Surrogate-model predictions

With surrogate HSE06, we obtain for Ba on the Hf sublattice adjacent to one As atom in place of a host Hf atom in monoclinic HfO2 a binding energy for As_Hf(-1) + Ba_Hf(-2) → As_Hf–Ba_Hf(-3) of 0.27 eV.